Machine-learning estimates, not calculations

According to ML-predicted HSE06, arsenic substituting for silicon next to an iron atom at an interstitial site in 4H-SiC has a binding energy (positive if they attract) (Fermi level at the valence band's top) of -0.92 eV.